Estimated by a model fitted to DFT

crystal; functional; remark; ideal work of separation [J/m2]
tantalum disulfide (0001)/tungsten disulfide (0001) interface; surrogate r2SCAN+rVV10; this method failed a lab check: work of separation; 0.39
R-3m Y2C(0001) on R-3m Ti5Al2C3(0001); surrogate r2SCAN+rVV10; -; 2.81
iridium(100)/RbSmS2(0001) interface; surrogate r2SCAN+rVV10; this method failed a lab check: work of separation; 0.5
HfIr3(111)/platinum(110) interface; surrogate r2SCAN+rVV10; -; 4.61
Pnma IrSi(011) on P4mm BaTiO3(110); surrogate r2SCAN+rVV10; this method failed a lab check: work of separation; 1.62
lithium(110) on top of gallium oxide (010) (β-gallia type); surrogate r2SCAN+rVV10; this method failed a lab check: a work of adhesion's change between two substrates; 3.06
sodium(100)/ilmenite-type calcium stannate (10-14) interface; surrogate r2SCAN+rVV10; this method failed a lab check: work of separation; 0.94
V2B3(010)/tantalum hemicarbide (0001) interface; surrogate r2SCAN+rVV10; -; 5.12
P63/mmc Tc(10-10) on P4/mbm Nb3B2(111); surrogate r2SCAN+rVV10; -; 5.63
aluminum(110)/cubic lanthanum(100) interface; surrogate r2SCAN+rVV10; -; 2.32
palladium monogermanide (101)/CaAgAs(10-10) interface; surrogate r2SCAN+rVV10; this method failed a lab check: work of separation; 1.77
niobium-tin(111)/PrPt2(100) interface; surrogate r2SCAN+rVV10; -; 3.61